These calculated values have been blurred a little, so none is exact

crystal	symmetry	case	theory	remark	result
rhombohedral LaAlO3	R-3c	N on O's site next to a vacancy of O	approximate hybrid DFT (HSE06)	-	acceptor ionization energy (0/−) 3.83 eV
zinc-blende AlAs	F-43m	interstitial H	approximate hybrid DFT (HSE06)	-	(+/−) charge transition level below the CBM 0.7 eV
monoclinic ZrO2	-	diffusion of interstitial In, 3+ charge state	approximate DFT (r2SCAN)	-	migration barrier in the (-1 0 2) plane 1.85 eV
bixbyite Y2O3	-	Si–Al complex (Si(Y)–Al(Y))	approximate hybrid DFT (HSE06)	the host may rearrange around Al_Y–Si_Y(+3)	association energy (Fermi level at the host's own trapped hole's level, positive means attraction) 0.05 eV
GaN	-	Li–Ca complex (Li(Ga)–Ca(Ga))	approximate hybrid DFT (HSE06)	-	association energy ((Ca(Ga)-Li(Ga))[3−] from Ca(Ga)[−] + Li(Ga)[2−], positive means attraction) -0.99 eV
4H-SiC	No. 186	B incorporated on the C sublattice	approximate hybrid DFT (HSE06)	-	(+/0) charge transition level above the VBM 0.04 eV
Si	-	O–In complex (O(i)–In(Si))	approximate hybrid DFT (HSE06)	-	association energy (neutral pair from neutral constituents, positive means attraction) 0.24 eV
monoclinic HfO2	No. 14	W–C complex (W(Hf)–C(O))	approximate hybrid DFT (HSE06)	C_O–W_Hf can rearrange into a lower defect	association energy (neutral pair from neutral constituents, positive means attraction) 3.46 eV
HfSiO4	No. 141	Ti–F complex (Ti(Hf)–F(O))	approximate hybrid DFT (HSE06)	-	donor ionization energy (+/0) 3.96 eV
AlN	-	Ge–C complex (Ge(Al)–C(N))	approximate hybrid DFT (HSE06)	-	association energy (Fermi energy at mid-gap, positive means attraction) 1.36 eV
alpha-quartz GeO2	-	Al–Al complex (Al(Ge)–Al(Ge))	approximate hybrid DFT (HSE06)	the host may rearrange around Al_Ge–Al_Ge(+1); a lower state of Al_Ge–Al_Ge(+1) may be missing	(+/−) charge transition level above the VBM 0.88 eV
GaAs	-	Si–O complex (Si(Ga)–O(As))	approximate hybrid DFT (HSE06)	O_As–Si_Ga(-2) has rearranged away from the named sites; the host may rearrange around O_As(-1)	association energy ((O(As)-Si(Ga))[2−] from O(As)[−] + Si(Ga)[+] + 2 e⁻, positive means attraction) 1.45 eV
tetragonal rutile SnO2	-	vacancy–F complex (V(Sn)–F(O))	approximate hybrid DFT (HSE06)	F_O–v_Sn(+2) can rearrange into a lower defect; the host may rearrange around F_O–v_Sn(+2); a lower state of F_O–v_Sn(+2) may be missing; F_O–v_Sn can rearrange into a lower defect; v_Sn(0) can rearrange into a lower defect; the host may rearrange around v_Sn(0); v_Sn can rearrange into a lower defect	association energy (Fermi energy at the valence band edge, positive means attraction) 2.89 eV
α-Al2O3	R-3c	C on O's site next to interstitial Cu	approximate hybrid DFT (HSE06)	a level of C_O–Cu_i may be missing	association energy ((C(O)-Cu(i))[−] from C(O)[2−] + Cu(i)[+], positive means attraction) 2.67 eV
InGaZnO4	No. 10	Si–N complex (Si(Ga)–N(O)), ordered arrangement of the alloy atoms	approximate hybrid DFT (HSE06)	-	association energy (neutral pair from neutral constituents, positive means attraction) 1.15 eV
C	No. 227	vacancy–vacancy complex (V(C)–V(C))	approximate hybrid DFT (HSE06)	-	association energy ((V(C)-V(C))[−] from V(C)[−] + V(C)[0], positive means attraction) 3.85 eV
CuAu-type InGaAs2	-	H–Si complex (H(i)–Si(Ga)), ordered arrangement of the alloy atoms	approximate hybrid DFT (HSE06)	Si_Ga–H_i(+2) can rearrange into a lower defect	association energy ((Si(Ga)-H(i))[2+] from Si(Ga)[+] + H(i)[+], positive means attraction) -0.74 eV
bixbyite Sc2O3	-	diffusion of interstitial Mg, 2+ charge state	approximate DFT (r2SCAN)	1 of the search's elastic bands or relaxations gave no result, which could hide a lower path	migration energy (E_m) for three-dimensional transport 1.14 eV
monoclinic Ga2O3	-	Sn–Cl complex (Sn(Ga)–Cl(O))	approximate hybrid DFT (HSE06)	-	association energy (neutral pair from neutral constituents, positive means attraction) -0.97 eV
c-In2O3	-	Zn–Al complex (Zn(In)–Al(In))	approximate hybrid DFT (HSE06)	the host may rearrange around Al_In–Zn_In(+1)	(+/0) charge transition level above the VBM 0.55 eV
α-quartz SiO2	No. 154	H–vacancy complex (H(i)–V(Si))	approximate hybrid DFT (HSE06)	v_Si(-3) may not be converged	association energy ((V(Si)-H(i))[2−] from V(Si)[3−] + H(i)[+], positive means attraction) 5.59 eV
ZnSe	-	vacancy–vacancy complex (V(Zn)–V(Se))	approximate hybrid DFT (HSE06)	-	(+/0) charge transition level above the VBM -0.43 eV
HfZrO4	No. 7	N–C complex (N(O)–C(O)), ordered arrangement of the alloy atoms	approximate hybrid DFT (HSE06)	a level of C_O–N_O may be missing	(−/3−) charge transition level above the VBM 4.07 eV
ZnO	-	V(Zn)-mediated Cu(Zn) diffusion, 2- charge state, unpaired electrons: 1	approximate hybrid DFT (HSE06)	-	migration barrier in the (0 0 1) plane 0.88 eV
rock-salt ZrN	-	V(Zr)-mediated Cr(Zr) diffusion	approximate DFT (r2SCAN)	The lowest form has the vacancy as far from the guest as the definition allows, so they may repel, and be kept together only by the definition	migration energy (E_m) for three-dimensional transport 4.13 eV
MgO	Fm-3m	Al on Mg's site next to B on Mg's site	approximate hybrid DFT (HSE06)	Al_Mg–B_Mg can rearrange into a lower defect	association energy (Fermi energy at the valence band edge, positive means attraction) 0.26 eV
β-Si3N4	No. 176	C–B complex (C(N)–B(Si))	approximate hybrid DFT (HSE06)	-	(−/2−) charge transition level above the VBM 2.97 eV
A-La2O3	-	Y–Y complex (Y(La)–Y(La))	approximate hybrid DFT (HSE06)	-	association energy (neutral pair from neutral constituents, positive means attraction) -0.53 eV
2H-WS2	No. 194	Re–C complex (Re(W)–C(S))	approximate hybrid DFT (HSE06)	the donor level of Re_W is probably too deep	association energy (neutral pair from neutral constituents, positive means attraction) 0.9 eV